Neural-network predictions for materials that may not exist (not first-principles results):

At the ML-r2SCAN meta-GGA level, monoclinic KNa2Bi9Br6O12 (#5) (remark: without LO-TO splitting) shows a maximum zone-center phonon frequency (no LO-TO splitting) of 603 cm-1.
At the ML-r2SCAN+rVV10 level, Li2PbSiSe4 (Cm) (remark: without LO-TO splitting) shows a maximum zone-center phonon frequency (no LO-TO splitting) of 474 cm-1.